{"formula": "Mg2Sc14AgPd9Au2", "sg": "#2", "xc": "ML-r²SCAN", "reflectance dip wavelength [nm]": 435}
{"formula": "La2In3Rh", "sg": "#25", "xc": "ML-r²SCAN", "reflectance dip wavelength [nm]": 485}
{"formula": "SrLaPt2Zn2", "sg": "#164", "xc": "ML-r²SCAN", "reflectance dip wavelength [nm]": 463}
{"formula": "La2YRu4P3", "sg": "P-4m2", "xc": "ML-r²SCAN", "reflectance dip wavelength [nm]": 536}
{"formula": "Be2GaSn", "sg": "#225", "xc": "ML-r²SCAN", "reflectance dip wavelength [nm]": 566}
{"formula": "CuBa", "sg": "#62", "xc": "ML-r²SCAN", "reflectance dip wavelength [nm]": 439}
{"formula": "Ta4V6ZnNi6Rh4", "sg": "#164", "xc": "ML-r²SCAN", "reflectance dip wavelength [nm]": 510}
{"formula": "BaLi2Cu2AgSn3", "sg": "#216", "xc": "ML-r²SCAN", "reflectance dip wavelength [nm]": 576}
{"formula": "Sr3ScAl8", "sg": "#160", "xc": "ML-r²SCAN", "reflectance dip wavelength [nm]": 562}
{"formula": "NiAg14Te4Rh3", "sg": "#146", "xc": "ML-r²SCAN", "reflectance dip wavelength [nm]": 483}
{"formula": "CrAuAl2", "sg": "#225", "xc": "ML-r²SCAN", "reflectance dip wavelength [nm]": 557}
{"formula": "Th8FeCo7", "sg": "#146", "xc": "ML-r2SCAN+rVV10", "reflectance dip wavelength [nm]": 544}
{"formula": "Ca2Au4InGe3", "sg": "#115", "xc": "ML-r²SCAN", "reflectance dip wavelength [nm]": 523}
{"formula": "ScZr3Sb2", "sg": "I4mm", "xc": "ML-r²SCAN", "reflectance dip wavelength [nm]": 462}
{"formula": "SnAu7", "sg": "#225", "xc": "ML-r²SCAN", "reflectance dip wavelength [nm]": 454}
{"formula": "Ti2Ni9Sb", "sg": "#123", "xc": "ML-r²SCAN", "reflectance dip wavelength [nm]": 507}
{"formula": "BaIrPN", "sg": "P4/nmm", "xc": "ML-r²SCAN", "reflectance dip wavelength [nm]": 580}
{"formula": "Hf3Ru3As2Si", "sg": "#189", "xc": "ML-r²SCAN", "reflectance dip wavelength [nm]": 608}
{"formula": "Ca5AlSc4", "sg": "#123", "xc": "ML-r²SCAN", "reflectance dip wavelength [nm]": 446}
{"formula": "Y5InSn4", "sg": "P4/mmm", "xc": "ML-r²SCAN", "reflectance dip wavelength [nm]": 577}
{"formula": "TaO2Sb", "sg": "#63", "xc": "ML-r2SCAN+rVV10", "reflectance dip wavelength [nm]": 534}
{"formula": "V3Cr2Pd", "sg": "P4/mmm", "xc": "ML-r²SCAN", "reflectance dip wavelength [nm]": 561}
{"formula": "AuSc2Se", "sg": "C2/m", "xc": "ML-r²SCAN", "reflectance dip wavelength [nm]": 439}
{"formula": "HfCu7Al5", "sg": "#44", "xc": "ML-r²SCAN", "reflectance dip wavelength [nm]": 494}